Values estimated by a neural network for real and hypothetical materials (not simulated directly)

ML-r2SCAN meta-GGA run on Ge2 Mg2 Sr1 [I4/mmm] finished: solar absorptivity of the opaque material = 54.0 %